Si3BP5 (C222), (001) surface by ML-r²SCAN+rVV10 => specific surface energy 1.16 J/m²
amorphous Se0.63Ge0.23As0.1Si0.04 by ML-HSE06 (remark: a learned potential made the glass) => predicted band gap Eg excluding band-tail states 2.27 eV
amorphous Y0.51Si0.49O1.75 by ML-r²SCAN (remark: a learned potential made the glass) => predicted band gap Eg including band-tail states 4.62 eV
SnF4(001) (I4/mmm) on a CaMg2N2(0001) (P-3m1) substrate by ML-r²SCAN+rVV10 (remark: this method failed a lab check) => interface separation energy 1.26 J/m²